{"formula": "K₃MoN₃(221̄) slab", "sg": "C2/m", "xc": "ML-r²SCAN", "surface energy [J/m²]": 0.46}
{"formula": "Ba₃MoN₄", "sg": "Pbca", "case": "neutral N vacancy, N-rich", "xc": "ML-r²SCAN", "formation energy [eV]": 2.95}
{"formula": "ZnSe/InGaAs (In content 6.25%) heterojunction on InP(110)", "xc": "ML-HSE06 + spin-orbit coupling", "remark": "this method failed a lab check", "electron barrier from the first layer into the second [eV]": -0.36}
{"formula": "Ge/In0.5Al0.5P on Al0.8125Ga0.1875As(001)", "xc": "ML-HSE06 + spin-orbit coupling", "remark": "this method failed a lab check", "electron barrier from the first layer into the second [eV]": 0.12}
{"formula": "CdF₂ (110)–Ru (0001) interface", "xc": "ML-r2SCAN+rVV10 with HSE06 band edges", "electron barrier [eV]": 0.73}
{"formula": "monoclinic LuNbO₄ (010) deposited on tetragonal ZrSiSe (001)", "xc": "ML-r2SCAN+rVV10", "remark": "this method failed a lab check", "work of separation [J/m²]": 0.44}
{"formula": "Ti₃TaSe₈", "sg": "R3̄m", "xc": "ML-r2SCAN+rVV10", "shear modulus [GPa]": 21.9}
{"formula": "In₃SbSe₆", "sg": "C2/m", "case": "N on the Se site", "xc": "ML-HSE06", "remark": "further charges may be stable", "transition level above valence band (0/-1) [eV]": 0.05}
{"formula": "hexagonal AuSn (101̄1) deposited on cubic Li₂S (110), fit 2", "xc": "ML-r2SCAN+rVV10", "remark": "this method failed a lab check", "work of separation [J/m²]": 0.67}
{"formula": "amorphous tin zinc indium tungsten oxide (Sn₀.₃₇Zn₀.₂₉In₀.₂₂W₀.₁₂O₁.₇₂)", "xc": "ML-r2SCAN+rVV10", "remark": "a learned potential made the glass", "density [g/cm³]": 6.57}
{"formula": "amorphous ZrAlON (22.6 at.% Zr, 21.7 at.% Al, 11.1 at.% O and 44.5 at.% N)", "xc": "ML-r2SCAN+rVV10", "remark": "a learned potential made the glass", "formation energy [eV/atom]": -1.87}
{"formula": "monolayer HfS₂ contacted by Sb (011̄2)", "xc": "ML-r2SCAN+rVV10", "unrelaxed work of separation [J/m²]": 0.34}
{"formula": "β-Al₁.₂₅In₀.₅Ga₀.₂₅O₃/β-Al₁.₅In₀.₂₅Ga₀.₂₅O₃ heterojunction on β-In₀.₂₅Ga₁.₇₅O₃(001)", "xc": "an ML model of a dielectric-dependent hybrid + spin-orbit coupling", "remark": "this method failed a lab check", "electron barrier from the first layer into the second [eV]": 0.36}
{"formula": "La₀.₅Y₀.₅Al₀.₂₅Sc₀.₇₅O₃/La₀.₅Y₀.₅LuO₃ heterojunction on SrZr₀.₂₅Sn₀.₇₅O₃(001)", "xc": "an ML model of a dielectric-dependent hybrid + spin-orbit coupling", "remark": "this method failed a lab check", "hole barrier from the first layer into the second [eV]": -0.43}
{"formula": "Zn0.25Mg0.75Se0.75Te0.25/GaSb on InP(001)", "xc": "ML-HSE06 + spin-orbit coupling", "remark": "this method failed a lab check", "hole barrier from the first layer into the second [eV]": -1.89}
{"formula": "FePd8", "sg": "I4/mmm", "case": "neutral Pd vacancy, Pd-rich", "xc": "ML-r²SCAN", "formation energy [eV]": 1.28}
{"formula": "amorphous Te-Si-Se (16 at.% Si and 4 at.% Se, balance Te)", "xc": "an ML model of a learned potential", "density [g/cm³]": 5.01}
{"formula": "F-43m GaAs(110) on P63mc AlN(11-20)", "xc": "ML-r2SCAN+rVV10 with HSE06 band edges", "valence offset (film less substrate) [eV]": 2.36}
{"formula": "MgTe", "sg": "Cmcm", "case": "(010) surface, from the bulk band edges", "xc": "ML-HSE06", "ionization potential [eV]": 5.88}
{"formula": "TiTaCrCo", "sg": "F-43m", "case": "(311) surface", "xc": "ML-r²SCAN", "surface energy [J/m²]": 2.92}
{"formula": "Ga₃O₂(PO₄)₂", "sg": "P2₁/c", "xc": "ML-r2SCAN+U", "remark": "without LO-TO splitting", "highest zone-center phonon frequency [cm⁻¹]": 1203}
{"formula": "monolayer MoSSe (Se side down) contacted by PtTe", "xc": "ML-r2SCAN+rVV10", "unrelaxed work of separation [J/m²]": 0.34}
{"formula": "Ti₈ON₃(111̄) slab", "sg": "C2/m", "xc": "ML-RPBE", "adsorption energy of O by RPBE [eV]": -3.19}
{"formula": "amorphous Si47Al35Sr18 oxynitride with 8% N", "xc": "ML-r²SCAN", "remark": "a learned potential made the glass", "formation energy [eV/atom]": -2.92}